Estimates for ideal, clean interfaces

We ran surrogate r2SCAN+rVV10 on MgPd(110) (Pm-3m) on top of Ti2GaC(0001) (P63/mmc) and found that its ideal work of separation (W_sep) is 3.39 J/m².

We ran surrogate r2SCAN+rVV10 on ZrSi2(021) (Cmcm) on top of Tc(0001) (P63/mmc) and found that its ideal work of separation (W_sep) is 4.12 J/m².

When Im-3m Li(100) on P21/m Zn3Mo2O9(10-2) is calculated with surrogate r2SCAN+rVV10 (remark: this method failed a lab check: work of separation), the ideal work of separation (W_sep) is 1.73 J/m².

We ran surrogate r2SCAN+rVV10 on TiO(20-1) (C2/m) on top of Co(100) (Fm-3m) and found that its ideal work of separation (W_sep) is 3.45 J/m².

When Cu3Au(111) (Pm-3m) on top of Ta3AlC2(0001) (P63/mmc) is calculated with surrogate r2SCAN+rVV10, the ideal work of separation (W_sep) is 4.03 J/m².

When Pt2Si(101) (I4/mmm) on top of Cu2ZnSiS4(010) (Pmn21) is calculated with surrogate r2SCAN+rVV10 (remark: this method failed a lab check: work of separation), the ideal work of separation (W_sep) is 1.06 J/m².

We ran surrogate r2SCAN+rVV10 on Pd3Sn(100) (Pm-3m) on top of KSnAs(10-10) (P63mc) (remark: this method failed a lab check: work of separation) and found that its ideal work of separation (W_sep) is 1.92 J/m².

When ZrN(100) (Fm-3m) on top of Ca2Ta2O7(100) (Fd-3m) is calculated with surrogate r2SCAN+rVV10 (remark: this method failed a lab check: work of separation), the ideal work of separation (W_sep) is 1.03 J/m².

We ran surrogate r2SCAN+rVV10 on P63/mcm Ti5Si3(10-10) on R-3m RbSmSe2(10-14) (remark: this method failed a lab check: work of separation) and found that its ideal work of separation (W_sep) is 1.67 J/m².

We ran surrogate r2SCAN+rVV10 on Ag2F(01-11) (P-3m1) on top of Zn(0001) (P63/mmc) and found that its ideal work of separation (W_sep) is 1.18 J/m².

We ran surrogate r2SCAN+rVV10 on Ni2Ge(001) (Pnma) on top of GdAlO3(100) (Pnma) (remark: this method failed a lab check: work of separation) and found that its ideal work of separation (W_sep) is 1.99 J/m².

We ran surrogate r2SCAN+rVV10 on P6222 TaGe2(0001) on Pnnm RuP2(010) (remark: this method failed a lab check: work of separation) and found that its ideal work of separation (W_sep) is 2.53 J/m².

When ThGe(100) (Fm-3m) on top of MgMoN2(10-12) (P63/mmc) is calculated with surrogate r2SCAN+rVV10 (remark: this method failed a lab check: work of separation), the ideal work of separation (W_sep) is 2.4 J/m².

We ran surrogate r2SCAN+rVV10 on I41/amd LuVO4(110) on P42/mmc PtS(110) and found that its ideal work of separation (W_sep) is 0.58 J/m².

We ran surrogate r2SCAN+rVV10 on CuAl(11-2) (C2/m) on top of LiPb(11-20) (R-3m) and found that its ideal work of separation (W_sep) is 1.51 J/m².

When Cmcm ZrSi(010) on P-421c Pd4S(001) is calculated with surrogate r2SCAN+rVV10, the ideal work of separation (W_sep) is 3.95 J/m².